ML estimates for materials that may not exist:

[ML-r2SCAN+rVV10 with HSE06 band edges] rhombohedral RbSmS2(10-11) grown on tetragonal Mg2NF(001) (remark: 4f levels left out): valence band lineup (RbSmS2 measured from Mg2NF) = -1.0 eV
[ML-r2SCAN+rVV10 with HSE06 band edges] I4/mmm Sr4As2O(001) on Fm-3m CaTe(100): valence band lineup (Sr4As2O measured from CaTe) = 0.3 eV